* Sc4YZnGa2 (P1): ML-r²SCAN predicted energy gap 0.00 eV
* HoW2Re2C4 (P6_3mc), (10-10) surface: ML-r²SCAN surface energy σ 2.67 J/m²
* Re5CN (P-6m2): ML-r²SCAN bulk modulus B 367 GPa
* CaMgAg2 (Pnma), (101) surface: ML-r²SCAN E_vac − EF 3.01 eV
* Zr2Nb4Ga3C3 (C2/c), (001) surface: an ML model of the study of adsorption in HSE06+D4 (starting from r²SCAN's structures) Cl adsorption energy (HSE06+D4) -2.80 eV
* HfSeO4 (Pnma): ML-HSE06 (remark: without LO-TO splitting) highest-frequency Γ mode without LO–TO splitting 938 1/cm
* Y2FeRhAl2N2 (Pmc21): ML-r²SCAN formation energy from the elements -1.13 eV atom⁻¹
* CdTe (111)B/K2PtCl4 (001) heterojunction: ML-r²SCAN+rVV10 with HSE06 band edges valence band discontinuity ΔEv (positive if higher in CdTe) 1.54 eV
* Sr3Mo2O9 (C2/c): ML-HSE06 electronic part of the relative permittivity (εel) 4.33
* 1L-antimonene/Ru (10-11): ML-r²SCAN+rVV10 work of separation without relaxation 2.75 J/m²
* InGaAs (12.5% In)/In0.625Al0.25Ga0.125As0.3125P0.6875, (001) orientation, at the in-plane lattice constant of In0.0625Ga0.9375As: ML-HSE06 + SOC (remark: this method failed a lab check) conduction band discontinuity ΔEc (positive if higher in In0.625Al0.25Ga0.125As0.3125P0.6875) 0.26 eV
* HgGa4Sb4Te (R3m), La on Hg's site: ML-HSE06 (remark: further charges may be stable) (1+/0) level relative to the valence band maximum 0.54 eV
* VTcN4O4 (Pmma): an ML model of an optimally tuned hybrid with spin-orbit coupling predicted energy gap 2.29 eV
* Na2Se (P63/mmc), (11-23) surface: ML-r²SCAN+rVV10 surface energy σ 0.44 J/m²
* melt-quenched amorphous Cu36Y64: ML-r²SCAN (remark: a learned potential made the glass) density 5.38 g/cc
* BaCuAl2 (R3m): ML-r²SCAN bare plasma frequency ωpl 4.24 eV